Please note that all values here are machine-learned estimates of the indicated method's results, not actual calculations or measurements. Some random noise has been added.

Note that the ML-HSE06 neutral-pair binding energy (positive when the pair is more stable than its separate neutral parts) for the first-neighbour pair formed by the W interstitial and vanadium on a host lattice site in Si (Fd-3m) is 2.05 eV.
This section concerns the first-neighbour pair formed by a single Hf atom replacing Ge and Na on the Ge sublattice in Ge, whose pairing energy (isolated neutral defects minus neutral pair, positive if bound) in ML-HSE06 is 2.6 eV.
The predicted pair binding energy (neutral charge states, negative if unbound) for Zr on the Si sublattice and a vacancy on the Si sublattice side by side in SiGe, using ML-HSE06, is 2.7 eV.
Method: ML-HSE06; property: complex binding energy (sum of the two neutral formation energies minus that of the neutral pair); structure: H at a site normally held by Ge as a nearest neighbour of an interstitial vanadium atom in SiGe, ordered as zinc blende (the real alloy is random); value: 3.1 eV.
The ML-HSE06 value of the binding energy (neutral pair relative to its separate neutral parts, positive if bound) for SiGe containing the Cr_Ge substitutional defect and interstitial Co as nearest neighbours is about 1.6 eV.
Within the ML-HSE06 approximation, the binding energy (drop in energy from two distant neutral defects to one neutral pair) for a single Zn atom replacing Ge and the Al_i defect side by side in germanium takes the value 2.1 eV.
The value we adopt for the ML-HSE06 pair dissociation energy (energy needed to split the neutral pair into isolated neutral defects) of a single Cu interstitial as a nearest neighbour of one S atom in an interstitial position in SiGe is 0.86 eV.
The ML-HSE06 value of the binding energy of the added interstitial for an interstitial C atom held at a single Te2V defect in germanium (remark: all defects neutral) is about 2.12 eV.
In the ML-HSE06 description of substitutional Sb directly beside Ca occupying one Si site in silicon, the binding energy (energy released when two neutral defects form a neutral pair) is 1.7 eV.
Within the ML-HSE06 approximation, the total binding energy for a complex of one vacancy and one As and three Se on adjoining lattice sites in silicon (remark: all defects neutral) takes the value 9.8 eV.
In ML-HSE06, the neutral-state binding energy associated with the first-neighbour pair formed by a substitutional Co atom and Cl occupying one Si site in silicon is 2.04 eV.
The table lists the ML-HSE06 binding energy of the added interstitial for interstitial Na added to the AlV cluster in Ge (remark: all defects neutral) as 1.9 eV.
For the binding energy (energy released when two neutral defects form a neutral pair) for the nearest-neighbour pair of Cu on the Si sublattice and Se substituting for Si in SiGe, ordered as zinc blende (the real alloy is random), the ML-HSE06 value is about 1.7 eV.
According to ML-HSE06, the complex binding energy (sum of the two neutral formation energies minus that of the neutral pair) for a single Pd atom replacing Si adjacent to a substitutional Zr atom in silicon equals 1.44 eV.
Applied to the 1NN complex of interstitial Ta with Ag on the Ge sublattice in SiGe, ordered as zinc blende (the real alloy is random), ML-HSE06 gives the binding energy (energy released when two neutral defects form a neutral pair) as about 1.73 eV.
For Br substituting for Ge adjacent to an extra F atom between lattice sites in SiGe (F-43m), we find the ML-HSE06 binding energy (drop in energy from two distant neutral defects to one neutral pair) to be about 2.45 eV.
Our ML-HSE06 estimate of the binding energy (cost of moving the two defects far apart, all species neutral) for the first-neighbour pair formed by Nb at a site normally held by Ge and the W interstitial in SiGe is 1.4 eV.
